Surrogate-model predictions

* rutile GeO2 (P42/mnm), substitutional Sb on the Ge site and a single Sr atom replacing Ge side by side: ML-estimated HSE06 binding energy (attraction positive) for Sb_Ge(+1) + Sr_Ge(-2) → Sb_Ge–Sr_Ge(-1) 0.79 eV
* bulk hexagonal BN, nearest-neighbour configuration of substitutional P on the B site and the Fe interstitial: ML-estimated HSE06 binding energy associated with P_B(+2) + Fe_i(+1) → P_B–Fe_i(+3) -1.94 eV
* crystalline InGaZnO4, with Ga and Zn ordered in rows, Al in place of one Ga atom paired with interstitial In: ML-predicted HSE06 binding energy of the pair in charge state +3 0.35 eV
* zinc-blende InP, La_In-C_i complex: ML-predicted HSE06 binding energy (positive if they attract) (between neutral defects) 0.4 eV
* 4H-SiC, Mo_Si-Na_i complex: ML-HSE06 equilibrium binding energy at the conduction band's bottom 0.99 eV
* polar orthorhombic HfO2, first-neighbour pair formed by substitutional P on the O site and Ti substituting for Hf: ML-estimated HSE06 pair binding energy (P_O(-1) + Ti_Hf(0) → P_O–Ti_Hf(-1)) 0.75 eV
* zinc-blende ZnS (F-43m), P in place of one Zn atom beside Br on the S site: ML-predicted HSE06 reaction energy gain for Br_S(+1) + P_Zn(+1) → Br_S–P_Zn(+2) -0.12 eV
* rhombohedral LaAlO3 (R-3c), extra, interstitial K atom beside a W_Al substitution: ML-estimated HSE06 binding energy for E_F pinned at the conduction band's bottom 0.47 eV
* zinc-blende GaAs, niobium replacing a gallium atom beside boron on the gallium site: ML-predicted HSE06 binding energy of the complex formed via B_Ga(0) + Nb_Ga(0) → B_Ga–Nb_Ga(0) 0.07 eV
* alpha-Al2O3 (R-3c), Cd-on-Al substitution and C substituting for Al side by side: ML-predicted HSE06 complex binding energy, C_Al(-3) + Cd_Al(-1) + 2 e⁻ → C_Al–Cd_Al(-6) 1.47 eV
* HfZrO4 (Pc), C occupying one O site and the In_Hf substitutional defect side by side, an ordered alloy: surrogate HSE06 binding energy with the Fermi level at the host's own trapped hole's level 1.21 eV
* hexagonal La2O3 (P-3m1), Fe_La-S_O complex: ML-estimated HSE06 binding energy for Fe_La(0) + S_O(+6) → Fe_La–S_O(+6) 1.41 eV
* α-quartz SiO2, F_O-Cu_i complex: estimated HSE06 charge-neutral pair binding energy 4.15 eV
* cubic AlAs, first-neighbour pair formed by Nb substituting for Al and the Ba_Al substitutional defect: estimated HSE06 binding energy (positive if they attract) (Ba_Al(-1) + Nb_Al(+1) → Ba_Al–Nb_Al(0)) 0.52 eV
* rutile SnO2 (P42/mnm), complex of the Sn monovacancy and substitutional Cl on the O site at nearest-neighbour separation: estimated HSE06 neutral complex dissociation energy 3.71 eV
* monoclinic ZrO2 (P21/c), extra O atom between lattice sites in the first coordination shell of Cd occupying one Zr site: ML-estimated HSE06 complex binding energy, Cd_Zr(0) + O_i(+2) → Cd_Zr–O_i(+2) 0.92 eV